Estimated by a model fitted to DFT

Crystal	Theory	Remark	Ideal work of separation (W_sep) [J m-2]
Ta2C(0001) [P-3m1] with a Ti2AlC(0001) [P63/mmc] overlayer	ML-estimated r2SCAN+rVV10	-	5.56
CeO2(110) [Fm-3m] with a TiW(110) [Fd-3m] [bcc (110)] overlayer	ML-estimated r2SCAN+rVV10	this method failed a lab check: work of separation	2.9
Th(100) [Fm-3m] with an YB4(001) [P4/mbm] overlayer	ML-estimated r2SCAN+rVV10	-	5.33
Pm-3m ErMg(111) on Pnma Ca2Sn(100)	ML-estimated r2SCAN+rVV10	this method failed a lab check: work of separation	1.47
Fddd TiGe2(010) on Pm-3m FeNi3(111)	ML-estimated r2SCAN+rVV10	-	3.31
MgSe(100) [Fm-3m] with a NbN(100) [Fm-3m] overlayer	ML-estimated r2SCAN+rVV10	this method failed a lab check: work of separation	0.73
Fd-3m MgCu2(100) on P-6m2 ZrTe(10-11)	ML-estimated r2SCAN+rVV10	-	2.14
NiF2(110) [P42/mnm] with a FeRh(110) [Pm-3m] overlayer	ML-estimated r2SCAN+rVV10	this method failed a lab check: work of separation	0.94